# ML estimates for materials that may not exist (not simulated directly)

We ran ML-r²SCAN on KLiTeF6 (P312) and found that its electron band mass is 1.82 m₀. We ran ML-r²SCAN+rVV10 on MgSnAsP (Cc) and found that its electron band mass is 0.134 m₀. We ran ML-r²SCAN+U on Cs2MoU3O12 (cesium molybdenum uranium oxide) (#5) and found that its electron band mass is 18.8 m₀. When H4Ru4SeS7 (#4) is calculated with ML-r²SCAN+rVV10, the electron band mass is 1.21 m₀. We ran ML-r²SCAN on Rb2ZnAgAu9F30 (#139) and found that its electron band mass is 2.8 m₀. We ran ML-r²SCAN on Pu2V4ZnHgSe16 (#15) and found that its electron band mass is 11.3 m₀. When Li3Al2In3Si9N18 (#2) is calculated with ML-r²SCAN, the electron band mass is 0.42 m₀. When K3Li3B12Sb2As2 (R-3m) is calculated with ML-r²SCAN+rVV10, the electron band mass is 0.39 m₀. When CuAlW2N4 (copper aluminum tungsten nitride) (#58) is calculated with ML-r²SCAN, the electron band mass is 0.55 m₀. We ran ML-r²SCAN+rVV10 on C10H18N8S2 (#15) and found that its electron band mass is 4.7 m₀. When HgMg(SeCN)4 (#82) is calculated with ML-r²SCAN, the electron band mass is 1.39 m₀. We ran ML-r²SCAN+U on Ca2Al2InIrO12 (P-31c) and found that its electron band mass is 8.1 m₀. We ran ML-r²SCAN+rVV10 on C12H10S2O5 (#2) and found that its electron band mass is 6.5 m₀. When NiSi(BO3)2 (#148) is calculated with ML-r²SCAN+U, the electron band mass is 13.3 m₀. We ran ML-r²SCAN+U on KNaFeHf4O10 (P-1) and found that its electron band mass is 4.1 m₀. When SrSbCoRuO6 (#7) is calculated with ML-r²SCAN+U, the electron band mass is 6.4 m₀. When SnAs2O5 (#15) is calculated with ML-r²SCAN+rVV10, the electron band mass is 0.96 m₀. When Ni2TmNbO6 (nickel thulium niobium oxide) (#225) is calculated with ML-r²SCAN, the electron band mass is 2.55 m₀. We ran ML-r²SCAN+rVV10 on Cu3PSe2S2 (#31) and found that its electron band mass is 0.41 m₀. When KNa2TaO4 (P4/n) is calculated with ML-r²SCAN, the electron band mass is 0.56 m₀. When MgInO(PO4) (#62) is calculated with ML-r²SCAN+rVV10, the electron band mass is 0.43 m₀. We ran ML-r²SCAN+rVV10 on Rb2SrPbBr6 (P21/c) and found that its electron band mass is 0.96 m₀. When CuInVO5 (copper indium vanadium oxide) (#14) is calculated with ML-r²SCAN, the electron band mass is 13.2 m₀. We ran ML-r²SCAN on strontium aluminosilicate (#14) and found that its electron band mass is 0.48 m₀. When NaTaWN4 (sodium tantalum tungsten nitride) (#4) is calculated with ML-r²SCAN, the electron band mass is 1.04 m₀. We ran ML-HSE06 with spin-orbit coupling where it matters on HgZn2SbI3 (Pmm2) (carriers: both) and found that its electron band mass is 0.188 m₀. When HgC10N2H8Cl2 (#65) is calculated with ML-r²SCAN+rVV10, the electron band mass is 2.37 m₀. When BiCoO(AsO4) (#2) is calculated with ML-r²SCAN+U, the electron band mass is 1.44 m₀. We ran ML-r²SCAN+rVV10 on C7H11NO3S (#81) and found that its electron band mass is 4.3 m₀. We ran ML-r²SCAN+rVV10 on BaSrCdSbP (#36) and found that its electron band mass is 0.277 m₀. When manganese niobate (#150) is calculated with ML-r²SCAN+U, the electron band mass is 3.4 m₀. We ran ML-HSE06+SOC on CdMgSn2Sb4 (I-4) and found that its electron band mass is 0.057 m₀.